Surrogate-model predictions for known or invented materials (not simulated directly).

1. KLa9Ir4O24 (space group Cmme): ML-DFT-r2SCAN largest magnetic moment from the spin density integrated over an atomic sphere 0.8 Bohr magnetons
2. monoclinic BaSr2HgCl8 (space group #5): ML-r2SCAN+rVV10 shifted to the HSE06 gap index of refraction n for 589 nm light 1.8
3. Fm-3m NaBr(100) on I-42d CdSiAs2(101): ML-r2SCAN+rVV10 shortest distance across the interface 2.9 angstrom
4. Sc4CoAg (space group F-43m): ML-DFT-r2SCAN universal anisotropy factor AU 0.06
5. CaAg3Al2 (space group C2/m): ML-r2SCAN+rVV10 αs (opaque sample) 29 %
6. monoclinic Cu12Ag3Al (space group #8): ML-DFT-r2SCAN calculated density 9.1 g/cc
7. tetragonal NdKAsO (space group #129): ML-DFT-r2SCAN reflectance at a wavelength of 450 nm 16 %
8. monoclinic NH4Er3O5 (space group #15): ML-DFT-r2SCAN (remark: 4f levels left out) non-SOC r2SCAN band gap 4.7 eV
9. monoclinic LiCuInF6 (space group #15): ML-DFT-r2SCAN volume per atom 12 Å^3/atom
10. orthorhombic LiFeCr2O8 (space group #26): ML-r2SCAN+U predicted ∂Eg/∂(ln V) 0.5 eV
11. tetragonal SrCoSn3 (space group #107): ML-DFT-r2SCAN position of the lowest plasmon resonance 13 eV
12. tetragonal CaIrSi3 (space group #107): ML-DFT-r2SCAN reflectance at a wavelength of 650 nm 64 %
13. triclinic NaCa3Gd4Ti3V4NbO28 (space group #1): ML-DFT-r2SCAN maximum on-site magnetic moment 7 Bohr magnetons
14. rhombohedral indium iodate (space group #148): ML-r2SCAN+rVV10 band-gap shift per unit pressure -12 meV/GPa
15. C8H16N2Al6Zn (space group P21/c): ML-r2SCAN+rVV10 elastic stiffness constant C11 53 GPa
16. triclinic C19H15N3 (space group #2): ML-DFT-HSE06 predicted minimum direct energy gap 3.3 eV